Estimated by a model fitted to DFT

P63/mmc PtSn(10-10) on F-43m GaP(100) by ML-estimated r2SCAN+rVV10 (remark: this method failed a lab check: work of separation) → work of separation 1.73 J/m2
P6/mmm YCu$_5$(0001)/R$\bar{3}$m B(10$\bar{1}$1) interface by ML-estimated r2SCAN+rVV10 (remark: this method failed a lab check: work of separation) → work of separation 4.01 J/m2
P6$_3$/mmc AlTi$_4$N$_3$(0001)/P$\bar{3}$m1 Ge$_2$As$_2$Te$_5$(0001) interface by ML-estimated r2SCAN+rVV10 (remark: this method failed a lab check: work of separation) → work of separation 2.41 J/m2
I-43m Pd16S7(110) on Fd-3m LuIr2(110) by ML-estimated r2SCAN+rVV10 → work of separation 3.6 J/m2
Pm$\bar{3}$m TbHg(111)/P6$_3$/mmc Ti$_2$GaN(0001) interface by ML-estimated r2SCAN+rVV10 → work of separation 3.1 J/m2
Cmcm NiB(111)/Pm$\bar{3}$m YPt$_3$(100) interface by ML-estimated r2SCAN+rVV10 → work of separation 4.12 J/m2
P63/mmc Ru(0001) on Pm-3m CoAl(100) by ML-estimated r2SCAN+rVV10 → work of separation 5.28 J/m2
Pnma TiSi(110)/I$\bar{4}$3d Bi$_4$Ge$_3$O$_{12}$(110) interface by ML-estimated r2SCAN+rVV10 (remark: this method failed a lab check: work of separation) → work of separation 1.86 J/m2
Pm$\bar{3}$m TbHg(110)/Fd$\bar{3}$m Si(110) interface by ML-estimated r2SCAN+rVV10 (remark: this method failed a lab check: work of separation) → work of separation 2.62 J/m2
Fm$\bar{3}$m Au(111)/I$\bar{4}$2d AgAlTe$_2$(101) interface by ML-estimated r2SCAN+rVV10 (remark: this method failed a lab check: work of separation) → work of separation 1.02 J/m2
Pm-3m CuAu3(111) on Pnma BaH2(100) by ML-estimated r2SCAN+rVV10 (remark: this method failed a lab check: work of separation) → work of separation 1.33 J/m2
Pm$\bar{3}$m MgPd(100)/Fm$\bar{3}$m Al(100) interface by ML-estimated r2SCAN+rVV10 → work of separation 3.52 J/m2